Estimated by a model fitted to DFT

monoclinic ZrO2 (space group P21/c), W on the Zr sublattice paired with F occupying one O site at nearest-neighbour distance by ML-HSE06 (remark: shallow levels aren't counted) → transition level above valence band (+1/0) 4.5 eV